Estimates, from a fitted model

compound | ML-estimated direct bandgap [electron volts]
PSeF | 3.43
ZnFe0.24Sc1.76O4 | 3.85
Tl₂Ga₀.₂Al₁.₈SeS₃ | 2.32
Ge0.21Eu0.79Se | 1.56
KGaTe₂ | 1.62
Eu1.83Sb7.5Ta7.5O32 | 2.50
Al₃Se₄ | 2.95
CdAg₂SiS₄ | 2.97
Ca₅Sn₂As₆ | 1.04
Sr₂Cu₄HgGe₂S₉ | 2.28
KAlAs₂S₆ | 2.87
NiLaO(BO₃) | 3.76
Ca₃Dy₂Sb₄S₁₆ | 2.24
Co₂O₃ | 1.92
BaNaInO3 | 3.79
MoSiS₄ | 1.81